Estimated by a model fitted to DFT

crystal & theory & remark & result \\
\hline
Im-3m Ra(100) on Fd-3m C(100) & ML-predicted r²SCAN+rVV10 & this method failed a lab check: work of separation & work of separation (WoS) 2.06 J/m^2 \\
MoN(0001) (δ-MoN structure)–Co(0001) interface & ML-predicted r²SCAN+rVV10 & this method has passed no lab check, and failed one on pairs that react & interfacial cleavage energy 3.57 J/m^2 \\
trigonal Tm$_{2}$O$_{2}$S(01$\bar{1}$1)/orthorhombic Si$_{2}$N$_{2}$O(110) & ML-predicted r²SCAN+rVV10 & - & work of separation (WoS) 1.83 J/m^2 \\
orthorhombic InVO$_{4}$(010)/cubic GaAs(110) & ML-predicted r²SCAN+rVV10 & - & work of separation (WoS) 1.22 J/m^2 \\